formula	space group	system	functional	remark	result
phosphorus-tellurium glass (89 at.% P and 11 at.% Te)	-	-	ML-r2SCAN+rVV10	a learned potential made the glass	formation energy 0.1 eV per atom
PbZrO3 (001) [Pbam] covered by NaInSe2 (01-12) [R-3m]	-	-	ML-r2SCAN+rVV10 with HSE06 band edges	-	valence band offset of the film with respect to the substrate 0.1 eV
LiPd (10-10) [P-6m2]/Mg2Ge (111) [Fm-3m]	-	-	ML-r2SCAN+rVV10 with HSE06 band edges	this method failed a lab check	electron Schottky barrier 0.2 eV
Ta2RhAgIn2	I-42d	Sn on In's site	ML-r2SCAN with HSE06 band edges	further charges may be stable	(+/0) thermodynamic transition level above the valence band edge 0.8 eV
SrSn0.25Ti0.75O3/SrSnO3 on SrSnO3(001)	-	-	an ML model of a dielectric-dependent hybrid + spin-orbit coupling	this method failed a lab check	valence band offset of the first layer with respect to the second layer 0.7 eV
BeO (10-10) [P63mc] covered by La4O4Se3 (100) [Amm2]	-	-	ML-r2SCAN+rVV10 with HSE06 band edges	-	valence band offset of the film with respect to the substrate 2.8 eV
Pr2WN4	Fddd	-	ML-r2SCAN	without LO-TO splitting	highest-frequency Γ mode without LO–TO splitting 903 cm-1
TlLuTe2	R-3m	F on Te's site	ML-HSE06	further charges may be stable	(+/0) thermodynamic transition level above the valence band edge 0.7 eV
SrTiO3 (100) [Pm-3m] covered by ZnO (10-10) [P63mc]	-	-	ML-r2SCAN+rVV10 with HSE06 band edges	-	valence band offset of the film with respect to the substrate 0.1 eV
TiZn12Ni11PdPt6(31-1) surface	Cm	-	ML-r2SCAN	-	surface energy per unit area 1.7 J/m^2
trigonal potassium fluorogermanate	-	-	ML-r2SCAN	-	m_e* 0.7 m0
SiO2 (10-10) [P3121] covered by YAlO3 (100) [Pnma]	-	-	ML-r2SCAN+rVV10 with HSE06 band edges	-	valence band offset of the film with respect to the substrate 1.3 eV
InGaAs (In fraction 0.375)/ZnMgSe (Zn fraction 0.5625) interface grown on GaAs(001)	-	-	ML-HSE06 + spin-orbit coupling	this method failed a lab check	conduction band offset of the second layer with respect to the first layer 0.6 eV
CaAlSiO4F	C2/c	F vacancy	ML-r2SCAN with HSE06 band edges	further charges may be stable	(0/−) thermodynamic transition level above the valence band edge 5.1 eV
Sr2LaSbO6	P21/c	-	ML-HSE06	-	static dielectric constant 19
Ba8SbAs5	I-4	-	ML-r2SCAN+rVV10	-	modulus of rigidity 17 GPa
SrSMg	Pnma	-	ML-r2SCAN	-	modulus of rigidity 28 GPa
calcium orthostannate	Cmce	vacancy-mediated Ca self-diffusion, ion charge: 2, path: the easiest	ML-HSE06 on a learned potential's paths	-	activation barrier for hopping 0.9 eV
copper gallium selenide	I-42d	Mn substitutional on Cu (MnCu), under the most favorable growth conditions for the defect	ML-r2SCAN with HSE06 band edges	further charges may be stable	formation energy ΔE_f with the Fermi level at the center of the bandgap 0.2 eV
YNi4Zn(130) surface	Cmmm	-	an ML model of the study of adsorption in HSE06 (starting from r2SCAN's structures)	-	E_ads of CO (HSE06) -2.4 eV
MgCu5Al	P4/mmm	-	ML-r2SCAN	-	Drude plasma frequency 7.9 eV
C10H11NO2	P21	-	ML-r2SCAN	-	r2SCAN electronic dielectric constant 2.8
PrMg (110) [Pm-3m]/TiGa3 (112) [I4/mmm] junction	-	-	ML-r2SCAN+rVV10	this method failed a lab check	interfacial work of separation 2.3 J/m^2
GeTe (11-20) [R3m] covered by Sr3GaN3 (0001) [P63/m]	-	-	ML-r2SCAN+rVV10 with HSE06 band edges	-	valence band offset of the film with respect to the substrate -1.4 eV
Si18.9Y13Al10.1O29N29 glass	-	-	ML-r2SCAN with HSE06's shift	a learned potential made the glass; this method failed a lab check	estimated Tauc bandgap E_g 4.4 eV
LaSc3Te6(30-1) surface	P21/m	-	ML-r2SCAN+rVV10	-	ionization potential (IP) 5.4 eV
V5RhSi2	P-4m2	-	ML-r2SCAN	-	formation energy per atom -0.6 eV per atom
ZrTaMoIr	F-43m	-	ML-r2SCAN	-	Drude plasma frequency 3.3 eV
Si28.9Zr4.6B2.1O52.8N11.6 glass	-	-	ML-r2SCAN+rVV10	a learned potential made the glass	gravimetric density 2.7 g/cm^3
Sr0.5Pb0.5Zr0.25Ge0.75O3/NaSbO3 interface grown on PbTiO3(001)	-	-	an ML model of a dielectric-dependent hybrid + spin-orbit coupling	this method failed a lab check	conduction band offset of the second layer with respect to the first layer -2.1 eV
monolayer BiOCl on IrO2(110)	-	-	ML-r2SCAN+rVV10 with HSE06 band edges	this method failed a lab check	electron Schottky barrier 0.3 eV
Rh6Ga2CO(101) surface	P4/mmm	-	ML-r2SCAN	-	vacuum work function 4.8 eV